K3Al(CN)6 (P21/c) | ML-r2SCAN shifted to the HSE06 gap | Abbe number: 49.0
SbAsP2O10 (Cm) | ML-r2SCAN+rVV10 shifted to the HSE06 gap | Abbe number: 47.4
Nd24H34N14 (P-1) | ML-r2SCAN+rVV10 shifted to the HSE06 gap | Abbe number: 10.1
Na2UBr4F2 (C2/m) | ML-r2SCAN+U shifted to the HSE06 gap | Abbe number: 32.6
Rb2RaAlSiH11 (R-3m) | ML-r2SCAN shifted to the HSE06 gap | Abbe number: 26.3
Cu2Mn(PO4)2 (P1) | ML-r2SCAN shifted to the HSE06 gap | Abbe number: 9.7
YSbGe2O8 (I-4m2) | ML-r2SCAN shifted to the HSE06 gap | Abbe number: 38.0
Rb2LiCaBr5 (C2) | ML-r2SCAN shifted to the HSE06 gap with spin–orbit coupling | Abbe number: 35.8
RbKCeF6 (P42nm) | ML-r2SCAN shifted to the HSE06 gap | Abbe number: 45.2
MgBe3Br8 (R-3m) | ML-r2SCAN+rVV10 shifted to the HSE06 gap | Abbe number: 39.9
K2HCl (R-3m) | ML-r2SCAN+rVV10 shifted to the HSE06 gap | Abbe number: 30.2
SrMnF6 (Fm-3m) | ML-r2SCAN+U shifted to the HSE06 gap | Abbe number: 43.1
PaBeAsWO8 (Pm) | ML-r2SCAN shifted to the HSE06 gap | Abbe number: 25.0
CaCu2AsO6 (R-3) | ML-r2SCAN+U shifted to the HSE06 gap | Abbe number: 5.60
PdSn2O4 (I-42d) | ML-r2SCAN shifted to the HSE06 gap | Abbe number: 9.9
Ba14H18O10Se2 (P-1) | ML-r2SCAN+rVV10 shifted to the HSE06 gap | Abbe number: 20.8